Machine-learning estimates, not calculations

## baddeleyite (ZrO2), nearest-neighbor pair of the zirconium vacancy and substitutional sulfur on the oxygen sublattice
estimated HSE06 results
remark: shallow levels aren't counted
ε(+4/+2) referenced to the valence band edge: 1.87 eV

## θ-Al2O3, nearest-neighbor pair of substitutional Na on the Al sublattice and a Na_Al substitution
ML-predicted HSE06 results
complex binding energy, Na_Al(-2) + Na_Al(-1) → Na_Al–Na_Al(-3): -0.26 eV

## bixbyite In2O3, Ca on In's site next to Ga on O's site
surrogate HSE06 results
remark: shallow levels aren't counted
depth of the +2/0 level below the CBM: 0.2 eV

## C (Fd-3m), interstitially diffusing I in charge state +1, diamond-cubic
ML-HSE06 results
energy barrier for diffusion (excluding formation): 5.86 eV

## bixbyite Sc2O3, Ta on Sc's site next to Zr on Sc's site
ML-HSE06 results
defect-pair binding energy for Ta_Sc(0) + Zr_Sc(+1) → Ta_Sc–Zr_Sc(+1): 0.2 eV

## zinc-blende SiGe, B substitutional on Si next to a vanadium interstitial defect, an ordered alloy
ML-estimated HSE06 results
remark: shallow levels aren't counted
(+1/0) CTL above the VBM: 0.63 eV

## 4H-SiC (P63mc), O occupying one Si site in the first coordination shell of Sn at a site normally held by C
ML-predicted HSE06 results
remark: shallow levels aren't counted
ε(-1/-2) − E_V: 2.93 eV

## rutile GeO2, complex of Na at a Ge site and Sb replacing a Ge atom
estimated HSE06 results
binding energy (Fermi level at mid-gap): 1.2 eV